Rough figures, taken from calculations and perturbed at random

A complex of a La_Zr substitution and a Ta_Hf substitution in Hf0.5Zr0.5O2 in hafnia's polar orthorhombic form, with Hf and Zr in alternate (001) planes was studied in approximate HSE06 (remark: the host may rearrange around La_Zr–Ta_Hf(+2); the host may rearrange around La_Zr(+1)), where its complex binding energy for total charge +2 equals -0.31 eV.